Surrogate-model predictions

compound, functional, remark, W_sep [J m-2]
Cs₂TeCl₆(110) covered by HfMo₂(110), ML-r2SCAN+rVV10, this method failed a lab check: work of separation, 2.21
Dy₂O₂Te(101) covered by MoSi₂(101), ML-r2SCAN+rVV10, this method failed a lab check: work of separation, 1.28
Im-3m Mo(110) on R-3c TeO3(0001), ML-r2SCAN+rVV10, this method failed a lab check: work of separation, 5.9
Re(0001) on N-ended Ta2N(0001) (ε-Fe2N structure), ML-r2SCAN+rVV10, "this method has passed no lab check, and failed one on pairs that react", 3.58
K₂HgO₂(110) covered by LiF(100), ML-r2SCAN+rVV10, -, 0.31
cubic PbTiO₃(100) covered by InGaP₂(001) [zincblende (100)], ML-r2SCAN+rVV10, -, 1.33
Ti₂AlC(0001) covered by Cu(100), ML-r2SCAN+rVV10, -, 4.33
Cmcm YSi(111) on P-62m Pt2Ge(10-10), ML-r2SCAN+rVV10, -, 3.18
Cs₂O(0001) covered by FeNi₃(111), ML-r2SCAN+rVV10, this method failed a lab check: work of separation, 0.67
Pb(001)/C54-structured TiSi₂(001), ML-r2SCAN+rVV10, "this method has passed no lab check, and failed one on pairs that react", 1.28
SnSe₂(0001) covered by Ca₄Bi₂O(001), ML-r2SCAN+rVV10, -, 0.78
B₆O(0001) covered by Fe₃Si(100), ML-r2SCAN+rVV10, this method failed a lab check: work of separation, 3.92
YPO₄(110) covered by MoC(112̄0), ML-r2SCAN+rVV10, this method failed a lab check: work of separation, 1.78
monoclinic MoO₂(010) covered by Co₂MnSi(110), ML-r2SCAN+rVV10, -, 1.75
Cd(0001)/Pt-terminated PtCoO₂(0001), ML-r2SCAN+rVV10, "this method has passed no lab check, and failed one on pairs that react", 3.38
Pb(110) covered by Hf₂Si(211), ML-r2SCAN+rVV10, -, 2.05